Learned estimates of DFT results for known or invented materials:

A Ga vacancy in tetragonal ordered GaSb₀.₅As₀.₅ (No. 115) was studied in ML-HSE (remark: further charges may be stable), where its charge-state transition level (0/-) referenced to the VBM equals 0.0 eV.

C on O's site in FeOF (R-3) was studied in ML-HSE (remark: further charges may be stable), where its charge-state transition level (0/-) referenced to the VBM equals 2.8 eV.

Te on Br's site in BiTeBr (P3m1) was studied in ML-r2SCAN+rVV10 with HSE06 band edges (remark: further charges may be stable), where its charge-state transition level (0/-) referenced to the VBM equals 0.3 eV.

Within ML-HSE, a Ge vacancy in trigonal GeSi₂Se₆ (No. 162) (remark: further charges may be stable) is found to have a charge-state transition level (0/-) referenced to the VBM of 0.7 eV.

Within ML-HSE, Sr-site Li in orthorhombic antiperovskite Sr₃SiO (remark: further charges may be stable) is found to have a charge-state transition level (0/-) referenced to the VBM of 0.0 eV.

Within ML-r2SCAN with HSE06 band edges, O-site C in monoclinic NbYO₄ (No. 15) (remark: further charges may be stable) is found to have a charge-state transition level (0/-) referenced to the VBM of 3.1 eV.

Sb-site Zr in hexagonal ordered Ba₁.₅Sr₁.₅SbN (No. 194) was studied in ML-r2SCAN+rVV10 with HSE06 band edges (remark: further charges may be stable), where its charge-state transition level (0/-) referenced to the VBM equals 1.0 eV.

Within ML-r2SCAN with HSE06 band edges, V on Zn's site in CdZnGe2P4 (I-4) (remark: further charges may be stable) is found to have a charge-state transition level (0/-) referenced to the VBM of 1.7 eV.

Within ML-r2SCAN with HSE06 band edges, Cs-site Mg in orthorhombic CdYCsS₃ (No. 63) (remark: further charges may be stable) is found to have a charge-state transition level (0/-) referenced to the VBM of 2.6 eV.

F-site Se in tetragonal ZnBa₂F₆ (No. 139) was studied in ML-HSE (remark: further charges may be stable), where its charge-state transition level (0/-) referenced to the VBM equals 2.9 eV.

Within ML-HSE, Se vacancy in BaSc2Se4 (Pnma) (remark: further charges may be stable) is found to have a charge-state transition level (0/-) referenced to the VBM of 2.1 eV.

Within ML-HSE, a native Al interstitial in monoclinic Al₂ZnSe₄ (No. 12) (remark: further charges may be stable) is found to have a charge-state transition level (0/-) referenced to the VBM of 1.8 eV.

Si-site Ni in tetragonal ZnAg₂SiS₄ (No. 121) was studied in ML-DD-RSH-CAM (remark: further charges may be stable), where its charge-state transition level (0/-) referenced to the VBM equals 0.7 eV.

Within ML-HSE, B on Sn's site in SnGeO4 (Cmmm) (remark: further charges may be stable) is found to have a charge-state transition level (0/-) referenced to the VBM of 1.0 eV.

Within ML-HSE, La-site Mg in orthorhombic AuLaBaTeSe₂ (No. 63) (remark: further charges may be stable) is found to have a charge-state transition level (0/-) referenced to the VBM of 0.0 eV.

Within ML-DD-RSH-CAM, a Te vacancy in monoclinic HgAg₂SiTe₃S (No. 8) (remark: further charges may be stable) is found to have a charge-state transition level (0/-) referenced to the VBM of 0.8 eV.

The H interstitial in monoclinic TlNa₃K₂I₆ (No. 12) was studied in ML-HSE (remark: further charges may be stable), where its charge-state transition level (0/-) referenced to the VBM equals 1.9 eV.

Y-site Mg in monoclinic Y₂Si₂O₇ (No. 12) was studied in ML-HSE (remark: further charges may be stable), where its charge-state transition level (0/-) referenced to the VBM equals 0.9 eV.

S-site N in orthorhombic Bi₁₂SbP₃S₂₄ (No. 57) was studied in ML-r2SCAN+rVV10 with HSE06 band edges (remark: further charges may be stable), where its charge-state transition level (0/-) referenced to the VBM equals 0.2 eV.

Within ML-r2SCAN with HSE06 band edges, a S vacancy in orthorhombic HfSc₂S₅ (No. 63) (remark: further charges may be stable) is found to have a charge-state transition level (0/-) referenced to the VBM of 2.5 eV.

Ga-site La in monoclinic Ga₂Te₃ (No. 9) was studied in ML-DD-RSH-CAM (remark: further charges may be stable), where its charge-state transition level (0/-) referenced to the VBM equals 1.3 eV.

Te on Sb's site in FeSbSe (P21/c) was studied in ML-r2SCAN+rVV10 with HSE06 band edges (remark: further charges may be stable), where its charge-state transition level (0/-) referenced to the VBM equals 1.1 eV.

Sn-site Au in tetragonal Sn₂BeMgAs₄ (No. 82) was studied in ML-HSE (remark: further charges may be stable), where its charge-state transition level (0/-) referenced to the VBM equals 0.5 eV.

Within ML-HSE, a substitutional As atom in trigonal Te (No. 152) (remark: further charges may be stable) is found to have a charge-state transition level (0/-) referenced to the VBM of 0.0 eV.

A Cd vacancy in monoclinic ordered CdSiAs₀.₅P₁.₅ (No. 5) was studied in ML-HSE (remark: further charges may be stable), where its charge-state transition level (0/-) referenced to the VBM equals 0.2 eV.

Cu vacancy in Cu6Cd3As4S12 (R3) was studied in ML-DD-RSH-CAM (remark: further charges may be stable), where its charge-state transition level (0/-) referenced to the VBM equals 0.1 eV.

A native O interstitial in monoclinic SnPtAl₂O₆ (No. 14) was studied in ML-r2SCAN with HSE06 band edges (remark: further charges may be stable), where its charge-state transition level (0/-) referenced to the VBM equals 1.2 eV.

Ge on O's site in GdY7O12 (C2/c) was studied in ML-HSE (remark: further charges may be stable), where its charge-state transition level (0/-) referenced to the VBM equals 3.7 eV.

F on Se's site in CuAs2Se3 (Pnma) was studied in ML-r2SCAN+rVV10 with HSE06 band edges (remark: further charges may be stable), where its charge-state transition level (0/-) referenced to the VBM equals 0.8 eV.

Al on Ti's site in Al4TiO8 (C2/m) was studied in ML-r2SCAN with HSE06 band edges (remark: further charges may be stable), where its charge-state transition level (0/-) referenced to the VBM equals 1.6 eV.

Within ML-HSE, In on La's site in BaLa2PdO5 (P4/mbm) (remark: further charges may be stable) is found to have a charge-state transition level (0/-) referenced to the VBM of 2.8 eV.